Sc3Ag3Zn8 (Immm) by ML-r2SCAN -> spectral reflectance R(λ) at 450 nm 49.4 %
Sr2MgAgO (P4/mmm) by ML-r2SCAN -> spectral reflectance R(λ) at 450 nm 36.0 %